Surrogate-model predictions

[ML-r2SCAN+rVV10 with HSE06 band edges] AlLiGeSe₄ in I-4, No. 82, point defect Li_Ge (remark: further charges may be stable): acceptor ionization energy (0/1−) = 1.18 eV
[ML-DFT-HSE06] MgHgSn2As4 in I-4, Sb on Sn's site (remark: further charges may be stable): acceptor ionization energy (0/1−) = 0.84 eV
[ML-r2SCAN with HSE06 band edges] praseodymium copper oxide PrCuO₂ in P6₃/mmc, No. 194, point defect V_Pr (remark: further charges may be stable; 4f levels left out): acceptor ionization energy (0/1−) = 0.81 eV
[ML-r2SCAN with HSE06 band edges] BaCuSeF in I222, Se on F's site (remark: further charges may be stable): acceptor ionization energy (0/1−) = 0.21 eV
[ML-DD-RSH-CAM] lanthanum diarsenide in P2₁/c, No. 14, point defect Te_As (remark: further charges may be stable): acceptor ionization energy (0/1−) = 0.27 eV
[ML-r2SCAN+rVV10 with HSE06 band edges] HfSe2 in P-3m1, Sm on Hf's site (remark: further charges may be stable; 4f levels left out): acceptor ionization energy (0/1−) = 0.00 eV
[ML-r2SCAN with HSE06 band edges] antifluorite dimagnesium carbide, point defect P_C (remark: further charges may be stable): acceptor ionization energy (0/1−) = 1.74 eV
[ML-r2SCAN with HSE06 band edges] indium gallium oxide InGaO₃ in P6₃/mmc, No. 194, point defect Fe_Ga (remark: further charges may be stable): acceptor ionization energy (0/1−) = 3.55 eV